CaNiGe2O6 in P-3m1, #164 by ML-r2SCAN+U and PBEsol+U => static dielectric constant 9.3
ZnV2O6 in P-421c, #114 by ML-r2SCAN+U => static dielectric constant 21.3